Estimated by a model fitted to DFT

Task: estimate the ML-r2SCAN meta-GGA result for silicon-vacancy-assisted migration of silicon-site niobium in SiC (F-43m) (3C, q = +1).
Answer: migration barrier 5.89 eV